Neural-network predictions for real and hypothetical materials (not first-principles results):

Calculations on the junction between BiScO3 and Ca0.5Ba0.5SnO3 on KSbO3(001) with an ML model of a dielectric-dependent hybrid + SOC (remark: this method failed a lab check) yield a barrier height for electrons going from BiScO3 to Ba0.5Ca0.5SnO3 of -0.83 eV.

Calculations on the junction between Pb0.5Ba0.5SnO3 and AgNbO3 on SrTiO3(001) with an ML model of a dielectric-dependent hybrid + SOC (remark: this method failed a lab check) yield a barrier height for electrons going from Ba0.5Pb0.5SnO3 to AgNbO3 of -0.46 eV.

Calculations on KTa0.5Nb0.5O3/BaTiO3 on KNb0.75Sb0.25O3(001) with an ML model of a dielectric-dependent hybrid + SOC (remark: this method failed a lab check) yield a barrier height for electrons going from KTa0.5Nb0.5O3 to BaTiO3 of 0.17 eV.

With an ML model of a dielectric-dependent hybrid + SOC, we obtain for the junction between SrTiO3 and AgNbO3 on PbSnO3(001) (remark: this method failed a lab check) a barrier height for electrons going from SrTiO3 to AgNbO3 of -0.56 eV.

Calculations on the junction between Bi0.5Y0.5LuO3 and KNb0.25Ta0.75O3 on BaSnO3(001) with an ML model of a dielectric-dependent hybrid + SOC (remark: this method failed a lab check) yield a barrier height for electrons going from Y0.5Bi0.5LuO3 to KTa0.75Nb0.25O3 of -1.72 eV.

With an ML model of a dielectric-dependent hybrid + SOC, we obtain for the junction between BiYO3 and BaSnO3 on NdScO3(001) (remark: this method failed a lab check) a barrier height for electrons going from BiYO3 to BaSnO3 of -1.84 eV.

With an ML model of a dielectric-dependent hybrid + SOC, we obtain for the junction between β-In0.5Al0.5GaO3 and β-In0.25Al0.75GaO3 on β-YGaO3(−201) (remark: this method failed a lab check) a barrier height for electrons going from β-Al0.5In0.5GaO3 to β-Al0.75In0.25GaO3 of 0.47 eV.

With an ML model of a dielectric-dependent hybrid + SOC, we obtain for the junction between KNbO3 and Y0.5La0.5ScO3 on NdScO3(001) (remark: this method failed a lab check) a barrier height for electrons going from KNbO3 to La0.5Y0.5ScO3 of 3.25 eV.